Lu12O16(PO4) (space group I23) was studied in ML-r²SCAN, where its K_0 equals 145 GPa. Within ML-r²SCAN with HSE06 band edges, a tungsten disilicide/N-terminated diamond(111) stack (remark: this method failed a lab check) is found to have an electron injection barrier of 1.17 eV. amorphous Sn90Al10 oxide was studied in ML-r²SCAN+rVV10 (remark: a learned potential made the glass), where its formation energy equals -1.85 eV atom⁻¹. Within an ML model of a dielectric-dependent hybrid with spin–orbit coupling, the interface of β-(In0.25Ga0.75)2O3 with β-Al0.5In0.5GaO3 grown on β-Al1.25Ga0.75O3(010) (remark: this method failed a lab check) is found to have a VBO (first layer relative to the second layer) of -0.17 eV. Within ML-r²SCAN, a neutral O vacancy in LiSrP3O9 (space group P21) (O-rich) is found to have an E_f of 4.03 eV. Within ML-r²SCAN, Ti3Ga on Ge(110) is found to have an energy per unit interface area of 0.12 J m⁻². BaZnGe2 (space group Cmcm) was studied in ML-PBEsol with spin–orbit coupling, where its bulk resistivity at room temperature equals 36.6 μΩ·cm. The (3-1-21) surface of Hg8ZrTi7O24 (space group R3) (from the bulk band edges) was studied in ML-HSE06, where its ionization potential equals 7.35 eV. Within ML-r²SCAN, a crystalline W3Zn gate electrode on hafnium silicate, with 7 interfacial O atoms per nm² (remark: a learned potential made the glass; this method failed a lab check) is found to have an effective work function of 4.83 eV. The point defect N_{O} in Dy2SiO5 (space group C2/c) was studied in ML-r²SCAN with HSE06 band edges (remark: further charges may be stable; 4f levels left out), where its ε(+1/0) − E_v equals 1.48 eV. Within ML-evGW0, Ag24Se8BrF7 (space group R3) is found to have an estimated band gap of 1.13 eV. Within ML-r²SCAN+rVV10, TiN(001) on Ti-ended Ti2SC(0001) (211 MAX structure) (remark: this method failed a lab check) is found to have an ideal work of separation (W_sep) of 2.91 J m⁻². Within ML-r²SCAN, Be4SiC3 (space group R-3m) is found to have an average electron effective mass of 0.34 m₀. BaCo2C2 (space group I4/mmm) was studied in ML-r²SCAN, where its rigidity modulus equals 66 GPa. Within ML-r²SCAN, YPtCrO6 (space group P-1) (remark: without LO-TO splitting) is found to have a maximum zone-center phonon frequency (no LO-TO splitting) of 734 cm-1. Within ML-r²SCAN, K6Si2O7 (space group P21/c) is found to have an ε_∞ of 2.41.